Estimates from a network trained on simulations for possibly hypothetical materials (not calculations)

1. a-Si–Y–O–N (33.7 at.% Si, 1.4 at.% Y, 55.8 at.% O and 9.1 at.% N): an ML model of a learned potential density 2.46 g/cm³
2. Ba<sub>2</sub>ZnO<sub>3</sub>(001)/SrMoO<sub>4</sub>(001): ML-r2SCAN+rVV10 (remark: this method failed a lab check) work of separation 0.95 J/m^2
3. a-SiO<sub>2</sub>/a-HfO<sub>2</sub> (oxide layer: 75% Mo + 25% Ta): ML-r2SCAN (remark: a learned potential made the glass; this method failed a lab check; the HfO2 is largely crystalline) threshold voltage shift ΔV<sub>th</sub> -0.265 V
4. C<sub>7</sub>H<sub>8</sub>BBrO<sub>3</sub> in P-1: ML-r2SCAN+rVV10 m<sub>e</sub>* 4.8 m_e
5. Ra<sub>2</sub>CdTe<sub>3</sub> in Pnma: ML-r2SCAN bulk modulus B<sub>0</sub> 27.6 GPa
6. Ag2GaAlSe4 in I-4, Ni on Ga's site, in the growth that favours it most: ML-r2SCAN+rVV10 with HSE06 band edges (remark: further charges may be stable) midgap formation energy 0.62 eV
7. a-CoAlH (atomic ratio Co:Al:H = 64:28:8, mass density 1.886 g cm⁻³): ML-r2SCAN+rVV10 (remark: a learned potential made the glass) energy of formation ΔE<sub>f</sub> 0.01 eV atom⁻¹
8. K2ZrF6 in Pm: ML-r2SCAN static dielectric constant κ 7.9
9. bilayer NbOsS<sub>4</sub>: ML-r2SCAN+rVV10 (remark: this method failed a lab check) work of separation 0.370 J/m^2
10. Mo(110) on top of scheelite-structured PbWO<sub>4</sub>(101): ML-r2SCAN+rVV10 with HSE06 band edges n-type Schottky barrier 1.41 eV
11. LaBi<sub>3</sub>S<sub>6</sub> in P2<sub>1</sub>/m: ML-r2SCAN+rVV10 static dielectric constant κ 35.9
12. LaPt<sub>3</sub>Ge in P4mm: ML-r2SCAN Drude plasma energy ħΩ_p 4.46 eV
13. Zn2Cr3AsS8 in R-3m: ML-HSE06 estimated band gap 0.41 eV
14. ordered Zn<sub>0.4</sub>Mg<sub>0.6</sub>Si in P6/mmm: ML-r2SCAN rigidity modulus 26.7 GPa
15. CaZn<sub>3</sub>O<sub>4</sub> (010) surface in Cm, from the bulk band edges: ML-HSE06 valence band maximum below the vacuum level 5.88 eV
16. Sr<sub>2</sub>HfTaO<sub>6</sub> in Fm-3m: ML-r2SCAN heat of formation -3.35 eV atom⁻¹
17. bilayer TaCo<sub>2</sub>Te<sub>2</sub>: ML-r2SCAN+rVV10 (remark: this method failed a lab check) work of separation 0.378 J/m^2
18. Al<sub>3</sub>ScO<sub>6</sub> (110) surface in Cmc2<sub>1</sub>, from the bulk band edges: ML-HSE06 valence band maximum below the vacuum level 7.79 eV
19. I41md NbAs(001) on R-3m Sr2NI(0001): ML-r2SCAN+rVV10 with HSE06 band edges (remark: this method failed a lab check) n-type Schottky barrier 0.83 eV
20. SrSnO<sub>3</sub>/KTaO<sub>3</sub>, (001) orientation, at the in-plane lattice constant of SrHf<sub>0.25</sub>Ti<sub>0.75</sub>O<sub>3</sub>: an ML model of a dielectric-dependent hybrid + SOC (remark: this method failed a lab check) valence-band edge of the first layer above that of the second layer -0.46 eV
21. single-layer WSe<sub>2</sub> with a B<sub>2</sub>Si<sub>2</sub>O<sub>7</sub> overlayer: ML-r2SCAN with hybrid band edges (remark: a learned potential made the glass; this method failed a lab check) conduction band offset (CBO, barrier for electrons) 2.74 eV
22. NaLiCa<sub>2</sub>Al(PO<sub>4</sub>)<sub>3</sub> in Iba2: ML-r2SCAN (remark: without LO-TO splitting) ω<sub>max</sub>(Γ) 1163 cm-1
23. NdHo3S6 in P21/m, Ho vacancy: ML-r2SCAN+rVV10 with HSE06 band edges (remark: further charges may be stable; 4f levels left out) (0/-) thermodynamic transition level above the valence band edge 0.50 eV
24. BaMg<sub>2</sub>Ir<sub>2</sub> (112) surface in I4/mmm: ML-r2SCAN work function 3.28 eV